ML-r²SCAN+rVV10 predicts that a neutral vacant tellurium site (Va<sub>Te</sub>) in LiSc<sub>2</sub>AgTe<sub>4</sub> in P3m1, #156 (Te-rich) has a formation energy E<sub>f</sub> of 1.91 eV.
ML-r2SCAN meta-GGA gives a neutral vacant hydrogen site (Va<sub>H</sub>) in potassium magnesium hydride in Pnma, #62 (H-rich) a formation energy E<sub>f</sub> of 1.53 eV.
ML-r2SCAN meta-GGA gives a neutral Al vacancy in LiZnBeAlS4 in P21 (Al-rich) a formation energy E<sub>f</sub> of 6.59 eV.
ML-r2SCAN meta-GGA gives a neutral vacant hydrogen site (Va<sub>H</sub>) in C<sub>8</sub>H<sub>5</sub>NO<sub>2</sub> in P-1, #2 (H-rich) a formation energy E<sub>f</sub> of 2.01 eV.